Surrogate-model predictions

## baddeleyite (ZrO2), Ba_Zr-Li_Zr complex
ML-predicted HSE06 results
stabilization energy of the pair in Ba_Zr(-2) + Li_Zr(-3) → Ba_Zr–Li_Zr(-5): -0.46 eV

## 4H-SiC, single C vacancy next to a single Cu atom replacing C
ML-estimated HSE06 results
binding energy of the 0 complex: 3.11 eV

## rhombohedral LaAlO3, complex of Cu at a La site and a Ge atom occupying an Al site
estimated HSE06 results
remark: shallow levels aren't counted
+3/+2 ionization level above the VBM: 0.01 eV

## alpha-quartz GeO2 (P3121), substitutional C on the O site in the first coordination shell of an extra Ni atom between lattice sites
ML-predicted HSE06 results
binding energy (Fermi level at mid-gap): 1.72 eV

## bixbyite In2O3, complex of C at an O site and a Cu atom at an interstitial site
ML-estimated HSE06 results
binding energy of the neutral pair: 1.17 eV

## diamond (C), Cl_C-P_C pair
ML-predicted HSE06 results
remark: shallow levels aren't counted
energy of the +3/+2 transition above the valence band top: 1.14 eV

## c-BAs, tantalum at a boron site beside indium on the boron site
ML-estimated HSE06 results
remark: shallow levels aren't counted
transition level above valence band (+2/+1): 0.66 eV

## wurtzite ZnO (P63mc), Ba-on-Zn substitution in the first coordination shell of the C_Zn substitutional defect
ML-estimated HSE06 results
binding energy associated with Ba_Zn(0) + C_Zn(0) → Ba_Zn–C_Zn(0): 0.88 eV

## BeO, Br_O–V_O pair in the +1 charge state, wurtzite
surrogate r2SCAN results
rate-limiting migration barrier: 5.11 eV

## Ga2O3 (C2/m), +1 state of interstitially diffusing Pt, β-phase
ML-predicted HSE06 results
hopping barrier for long-range diffusion: 0.64 eV

## MgO (Fm-3m), first-neighbour pair formed by N occupying one O site and C substituting for O
surrogate HSE06 results
remark: shallow levels aren't counted
E(-2/-3) − E_VBM: 4.76 eV

## zinc-blende InP (F-43m), As at an In site next to an As atom occupying an In site
surrogate HSE06 results
remark: shallow levels aren't counted
thermodynamic +1/0 level above the valence band: 0.91 eV